Estimates, from a fitted model

Columns: ML-estimated elastic constant C12 [gigapascals]; ML-estimated thermal conductivity λ [W/(cm K)]; ML-estimated enthalpy of formation [eV atom⁻¹]; ML-estimated Debye temperature [kelvins]; ML-estimated highest optical phonon frequency [cm⁻¹]
F2, 3.6 0.0233 -0.22 157 1108
TlRbCl2, 9 0.0058 -1.62 138 123
Mn2.43Al1.98Fe0.47Cu0.12Si2.2Ge0.8O12, 110 0.0340 -2.76 664 1002
I0.96Cl0.04, 7.2 0.0061 -0.04 101 223
LaP2Pd2W2, 120 0.074 -0.69 294 374
In0.95Ge0.05, 33 0.330 -0.03 127 132
Br2I3K, 7.3 0.00499 -0.72 97.9 194
Nb0.6Zr0.4, 100 0.156 -0.05 203 225
NiPd4, 140 0.78 -0.03 300 235
AlGe5HoMn6, 64 0.0374 -0.34 449 370
Ga12O22RuSi, 150 0.0421 -2.21 536 949
In2S7Ti2, 30 0.0101 -1.08 266 400
Co6.32Si0.064Mo0.88Ge0.736, 150 0.126 -0.07 445 297
S8W2Zr, 24 0.0229 -0.76 210 537
Na3Mn2I7, 12 0.0066 -1.10 134 185
Er3Si4B10Ir29, 200 0.108 -0.49 316 618
AlNaSi4Zn6, 44 0.123 -0.09 381 356
TiCo0.9P0.1, 120 0.172 -0.50 418 354
Ge2OZr5, 100 0.067 -1.36 326 435
PtTi8, 100 0.072 -0.30 347 303
B2CLaPd2, 150 0.170 -0.55 375 1130
Pd0.2Ni0.8, 150 1.23 -0.03 399 279
Ba0.604Eu0.387Ti0.202Ge0.808O2.97, 65 0.0154 -2.81 354 863
BrMn, 22 0.0243 -0.84 178 216